Estimated by a model fitted to DFT

When the V_Ga-Be_i complex in wurtzite GaN (P63mc) is calculated with ML-predicted HSE06, the binding energy, neutral complex from neutral partners is 7.86 eV.

When a complex of a Ga atom occupying a Hf site and a Sc_Hf substitution in Hf0.5Zr0.5O2 in hafnia's polar orthorhombic form, with Hf and Zr in alternate (001) planes is calculated with ML-HSE06, the binding energy at E_F = the conduction band's bottom is -0.3 eV.

We ran estimated HSE06 on a nearest-neighbor pair of a Li atom at an interstitial site and interstitial C in diamond (C) and found that its binding energy of the pair in charge state -1 is 5.38 eV.

We ran surrogate HSE06 on Ca occupying one C site with interstitial Si as its nearest neighbour in 4H-SiC (P63mc) and found that its binding energy for all-neutral constituents is 4.16 eV.